tungsten silicide (WSi) in P-6m2, No. 187; ML-r2SCAN; ωp: 3.91 eV
Sc-Zr-Cu compound ScZr₃Cu₁₂ in P4/mmm, No. 123; ML-r2SCAN; ωp: 3.99 eV
Y-Zn-Ru compound Y₂ZnRu in Pnma, No. 62; ML-r2SCAN; ωp: 2.25 eV
Cr-Ru compound Cr₂Ru in Fd-3m, No. 227; ML-r2SCAN; ωp: 3.92 eV
Ge₃MoN₃ in C2/c, No. 15; ML-r2SCAN; ωp: 3.18 eV
ZrAl3 in P4/mmm; ML-r2SCAN; ωp: 5.69 eV
K-Mn compound KMn₈ in I4/mmm, No. 139; ML-r2SCAN; ωp: 2.41 eV
Ba-Sr-Pd compound BaSr₃Pd in Pmn2₁, No. 31; ML-r²SCAN+rVV10; ωp: 1.63 eV
gadolinium iron germanide (GdFe₂Ge₂) in I4/mmm, No. 139; ML-r2SCAN; ωp: 3.80 eV
magnesium nickel sulfide (Mg₈NiS₂) in Immm, No. 71; ML-r2SCAN; ωp: 4.01 eV
niobium vanadium copper telluride (Nb₃V₂Cu₅Te₂₀) in Pmn2₁, No. 31; ML-r²SCAN+rVV10; ωp: 1.20 eV
Y5Mg15Ag3Au2 in P21/m; ML-r2SCAN; ωp: 3.14 eV
Sr₆GeN₂ in C2/m, No. 12; ML-r²SCAN+rVV10; ωp: 1.49 eV
yttrium lanthanum germanide (Y₂LaGe₆) in C2/m, No. 12; ML-r2SCAN; ωp: 3.12 eV
Sr-Ni-Sn compound Sr₃Ni₃Sn in Cmcm, No. 63; ML-r2SCAN; ωp: 2.55 eV
niobium silicide (Nb₃Si) in P4₂/n, No. 86; ML-r2SCAN; ωp: 1.81 eV
La-Mg-Al compound La₆MgAl₅ in Cmmm, No. 65; ML-r2SCAN; ωp: 2.50 eV
ZnTi₄C₂S in P-6m2, No. 187; ML-r²SCAN+rVV10; ωp: 3.10 eV
La-Ga-Co-Pd compound La₆Ga₆Co₄Pd in P2₁/m, No. 11; ML-r2SCAN; ωp: 1.83 eV
Sc-Ag-Zn compound ScAg₂Zn₄ in I4/mmm, No. 139; ML-r2SCAN; ωp: 4.96 eV
Ga-Ti-Zn compound GaTi₃Zn₄ in P4/mmm, No. 123; ML-r2SCAN; ωp: 3.38 eV
Sr-Cu-Ga compound Sr₃Cu₁₂Ga in P4/mmm, No. 123; ML-r2SCAN; ωp: 4.61 eV
zirconium ruthenium sulfide (ZrRu₃S₂) in C2/m, No. 12; ML-r2SCAN; ωp: 2.25 eV
BaSr2InO in P4/mmm; ML-r²SCAN+rVV10; ωp: 2.33 eV
Pt3RhO6 in R3; ML-r2SCAN; ωp: 2.13 eV
Ti₂GeCo in Cmcm, No. 63; ML-r2SCAN; ωp: 2.55 eV
nickel platinum silicide (NiPt₃Si₄) in Pmn2₁, No. 31; ML-r2SCAN; ωp: 3.98 eV
Zr₉Al₃SbAsPd₄₀ in P4/mmm, No. 123; ML-r2SCAN; ωp: 2.33 eV
Hf-Ta-Al compound HfTaAl₂ in I4/mmm, No. 139; ML-r²SCAN, from the Fermi surface; directionally averaged Drude plasma energy: 5.22 eV
La9Ga12Co8Ru4 in P2/m; ML-r2SCAN; ωp: 1.72 eV
La-Ga-Sn compound La₅Ga₂Sn in I4/mmm, No. 139; ML-r2SCAN; ωp: 2.57 eV
zirconium tin sulfide (Zr₃SnS₆) in Cmc2₁, No. 36; ML-r²SCAN+rVV10; ωp: 1.47 eV